Estimated by a model fitted to DFT

crystal  theory  remark  work of separation W_sep [J m-2]
full-Heusler Co2MnSn (111)/SiC (110) [F-43m] interface  ML-predicted r2SCAN+rVV10  this method failed a lab check: work of separation  3.8
Pm-3m SrMg(110) on F-43m CuI(110)  ML-predicted r2SCAN+rVV10  this method failed a lab check: work of separation  1.2
NiAl (110)/Al-terminated V2AlC (0001)  ML-predicted r2SCAN+rVV10  this method has passed no lab check, and failed one on pairs that react  3.1
tetragonal ZnP2 (001)/cubic Cu3NbSe4 (100) interface  ML-predicted r2SCAN+rVV10  -  0.7
Hf (0001)/4H-structured SiC (11−20)  ML-predicted r2SCAN+rVV10  this method failed its lab check  4.3
orthorhombic LaRh (010)/cubic CuCl (110) interface  ML-predicted r2SCAN+rVV10  this method failed a lab check: work of separation  1.4
monoclinic Ta6S (100)/3C-Ag (110) interface  ML-predicted r2SCAN+rVV10  -  2.5
monoclinic Nb2Se3 (10-1)/MgCu2-type ScNi2 (111) interface  ML-predicted r2SCAN+rVV10  -  1.8
trigonal Te (10-10)/tetragonal Ba2ZrO4 (110) interface  ML-predicted r2SCAN+rVV10  -  0.4
Pt(111) on VN(110) (rock salt structure)  ML-predicted r2SCAN+rVV10  this method has passed no lab check, and failed one on pairs that react  3.4
hexagonal BeO (10-10)/monoclinic Ga4GeO8 (20-1) interface  ML-predicted r2SCAN+rVV10  -  0.7
cubic Fe (111)/D0a Cu3Al (021) interface  ML-predicted r2SCAN+rVV10  -  3.4